Rough figures, taken from calculations and perturbed at random

Within approximate HSE06, Mg on Si's site next to interstitial C in 4H-SiC in P63mc (remark: Mg_Si–C_i can rearrange into a lower defect) is found to have an energy gain upon Mg_Si(-2) + C_i(+1) → Mg_Si–C_i(-1) of 1.99 eV.
The Li_i defect in the first coordination shell of one B atom in place of a host Si atom in alpha-quartz SiO2 in P3221 was studied in approximate HSE06, where its fixed-charge binding energy (q = +1) equals 0.02 eV.
Within approximate HSE06, a single Si atom replacing C paired with the Si_C substitutional defect at nearest-neighbour distance in cubic diamond (C) is found to have a stabilization energy of the pair in Si_C(0) + Si_C(0) + 2 e⁻ → Si_C–Si_C(-2) of -2.83 eV.
Within approximate HSE06, a vacancy of Zn next to interstitial H in crystalline InGaZnO4, with Ga and Zn ordered in rows (remark: the host may rearrange around v_Zn–H_i(+2); a lower state of v_Zn–H_i(+2) may be missing; the host may rearrange around v_Zn(+1); a lower state of v_Zn(+1) may be missing) is found to have a binding energy (attraction positive) for v_Zn(+1) + H_i(+1) → v_Zn–H_i(+2) of 0.65 eV.
C on N's site next to Li on Ga's site in wurtzite GaN in P63mc was studied in approximate HSE06 (remark: C_N–Li_Ga(+5) can rearrange into a lower defect; C_N–Li_Ga(+5) may not be converged; C_N–Li_Ga can rearrange into a lower defect; the host may rearrange around C_N(+3)), where its charge-conserving binding energy for C_N(+3) + Li_Ga(+1) + h⁺ → C_N–Li_Ga(+5) equals 5.81 eV.
As on Ga's site next to interstitial H in zinc-blende GaAs in F-43m was studied in approximate HSE06, where its binding energy (positive if they attract) (between neutral defects) equals 1.83 eV.
Ge on Al's site next to Zn on Al's site in wurtzite AlN was studied in approximate HSE06, where its reaction energy gain for Ge_Al(-1) + Zn_Al(-1) → Ge_Al–Zn_Al(-2) equals 0.1 eV.
Cl at a site normally held by S and substitutional Ag on the Zn site on neighbouring sites in zinc-blende ZnS was studied in approximate HSE06, where its binding energy (attraction positive) for Ag_Zn(0) + Cl_S(+1) → Ag_Zn–Cl_S(+1) equals 0.13 eV.